Calculated results with some random noise added

Within approximate HSE, an As_Si-Ge_Si pair in 4H-carborundum in P6₃mc is found to have an E_b (> 0 is attractive) for neutral defects of 0.65 eV.

Fe migration by the interstitial mechanism in HfO2 in Pca21 (polar orthorhombic, charge 0, unpaired electrons: 2) was studied in approximate r²SCAN, where its migration energy barrier along the [0 0 1] direction equals 1.63 eV.